Estimates for ideal, clean interfaces

Formula, Functional, Remark, Result
orthorhombic FeAl3Si2(001) on tetragonal Cu2WS4(001), surrogate r2SCAN+rVV10, this method failed a lab check: work of separation, work of interfacial separation 0.72 J/m²
bcc Cr(110) on C15 HfMo2(110), surrogate r2SCAN+rVV10, -, work of interfacial separation 3.98 J/m²
Pnma LaYO3(001) on C2/m BaBiO3(10-1), surrogate r2SCAN+rVV10, -, work of interfacial separation 1.73 J/m²
Fm-3m Pd(111) on P63/mmc Tc(10-11), surrogate r2SCAN+rVV10, -, work of interfacial separation 5.32 J/m²
P4/mmm NbRu(111) on I41/amd YSi2(101), surrogate r2SCAN+rVV10, -, work of interfacial separation 4.26 J/m²
cubic RhSi(111) on GaSe(0001) [P6_3/mmc], surrogate r2SCAN+rVV10, this method failed a lab check: work of separation, work of interfacial separation 1.27 J/m²
hexagonal Cd(10-10) on fcc Pt(100), surrogate r2SCAN+rVV10, -, work of interfacial separation 3.63 J/m²
hexagonal Cr2AlC(0001) on cubic TiIr3(111), surrogate r2SCAN+rVV10, -, work of interfacial separation 6.44 J/m²
hexagonal MoC(10-10) on rhombohedral KErTe2(10-14), surrogate r2SCAN+rVV10, this method failed a lab check: work of separation, work of interfacial separation 0.96 J/m²
P4/mmm MnAl(001) on P63mc BeO(0001)B, surrogate r2SCAN+rVV10, this method failed a lab check: work of separation, work of interfacial separation 1.75 J/m²
fcc Au(110) on hexagonal Ni3N(10-11), surrogate r2SCAN+rVV10, -, work of interfacial separation 3.65 J/m²
P-6m2 TaN(10-10) on I4/mmm Ca4As2O(001), surrogate r2SCAN+rVV10, this method failed a lab check: work of separation, work of interfacial separation 0.88 J/m²
rhombohedral PdCoO2(0001) on tetragonal NbPd3(001), surrogate r2SCAN+rVV10, -, work of interfacial separation 5.57 J/m²
cubic Ir3Ge7(110) on P-AuBr(001), surrogate r2SCAN+rVV10, this method failed a lab check: work of separation, work of interfacial separation 0.58 J/m²
orthorhombic TiGe2(111) on cubic TiRu(100), surrogate r2SCAN+rVV10, -, work of interfacial separation 4.19 J/m²
Pm-3m RuAl(110) on Fm-3m KCl(110), surrogate r2SCAN+rVV10, this method failed a lab check: work of separation, work of interfacial separation 0.62 J/m²
La(111) on TaN(001) (rock salt structure), surrogate r2SCAN+rVV10, "this method has passed no lab check, and failed one on pairs that react", work of separation (WoS) 2.36 J/m²
anti-ThCr2Si2-type Gd2BiO2(103) on hexagonal Sc2O2S(0001), surrogate r2SCAN+rVV10, this method failed a lab check: work of separation, work of interfacial separation 0.96 J/m²
fcc Ag(110) on rhombohedral SrZrN2(10-14), surrogate r2SCAN+rVV10, this method failed a lab check: work of separation, work of interfacial separation 1.04 J/m²
tetragonal MoSi2(110) on fcc Al(110), surrogate r2SCAN+rVV10, -, work of interfacial separation 2.44 J/m²
P-3m1 HfSe2(0001) on R-3m AgScO2(0001), surrogate r2SCAN+rVV10, -, work of interfacial separation 0.87 J/m²
rutile RuO2(101) on orthorhombic W2C(010), surrogate r2SCAN+rVV10, -, work of interfacial separation 4.03 J/m²
cubic YIr2(111) on cubic BeSe(110), surrogate r2SCAN+rVV10, this method failed a lab check: work of separation, work of interfacial separation 1.72 J/m²
cubic Sr3SnO(100) on fcc Ag(110), surrogate r2SCAN+rVV10, -, work of interfacial separation 1.62 J/m²